Estimates from a network trained on simulations for real and hypothetical materials (not calculations):

ML-RPBE run on GaMg₆Si₂ [P-3m1], (0001)-oriented surface finished: E_ads(H) from RPBE = 0.17 eV
an ML model of the study of adsorption in HSE06 (starting from r²SCAN's structures) run on Ba₄Sb₃ [I-43d], (100)-oriented surface finished: energy of hydrogen adsorption with the Heyd–Scuseria–Ernzerhof (HSE06) functional = 0.25 eV
ML-RPBE run on AsGaGe₃Ru₃ [Pm], (001)-oriented surface finished: E_ads(H) from RPBE = -0.27 eV
an ML model of the study of adsorption in HSE06 (starting from r²SCAN's structures) run on B₈Ir₈K₅ [I4/mmm], (301)-oriented surface finished: energy of oxygen adsorption with the Heyd–Scuseria–Ernzerhof (HSE06) functional = -0.72 eV
ML-RPBE run on H₂MnRh₃Sb [R32], (11-23)-oriented surface finished: E_ads(C) from RPBE = 2.39 eV
an ML model of the study of adsorption in HSE06 (starting from r²SCAN's structures) run on Rh2ScMg [I4/mmm], (001) surface finished: energy of adsorption of CO from the Heyd–Scuseria–Ernzerhof (HSE06) functional = -2.35 eV
ML-RPBE run on AuMg₇MnNi₅ [P4/mmm], (111)-oriented surface finished: E_ads(O) from RPBE = -1.23 eV
ML-RPBE run on Mn2GaSe4 [Fd-3m], (100) surface finished: RPBE-calculated adsorption energy E_ads for COOH = 0.00 eV
an ML model of the study of adsorption in HSE06 (starting from r²SCAN's structures) run on Y2Cr2NiRuO12 [Cmmm], (310) surface finished: energy of hydrogen adsorption with the Heyd–Scuseria–Ernzerhof (HSE06) functional = -1.89 eV
an ML model of the study of adsorption in HSE06 (starting from r²SCAN's structures) run on HfOs₃ReSc₂W [R3m], (11-20)-oriented surface finished: energy of adsorption of HCOO from the Heyd–Scuseria–Ernzerhof (HSE06) functional = -3.43 eV
an ML model of the study of adsorption in HSE06+D4 (starting from r²SCAN's structures) run on Al₂CaO₄ [P2₁], (100)-oriented surface finished: H adsorption energy (HSE06+D4) = 0.65 eV
an ML model of the study of adsorption in HSE06+D4 (starting from r²SCAN's structures) run on Be₂NiRh₂ [I4/mmm], (001)-oriented surface finished: H adsorption energy (HSE06+D4) = -0.78 eV
an ML model of the study of adsorption in HSE06+D4 (starting from r²SCAN's structures) run on Mo₁₅Te₁₉ [R-3c], (10-14)-oriented surface finished: Cl adsorption energy (HSE06+D4) = -0.54 eV
ML-RPBE run on CaRuO3 [Pnma], (010) surface finished: E_ads(Cl) from RPBE = -0.98 eV
ML-RPBE run on V6CrAl [Pm-3], (100) surface finished: E_ads(H) from RPBE = -0.81 eV
an ML model of the study of adsorption in HSE06+D4 (starting from r²SCAN's structures) run on Cu₈H₇ [Fm-3m], (111)-oriented surface finished: H adsorption energy (HSE06+D4) = -0.17 eV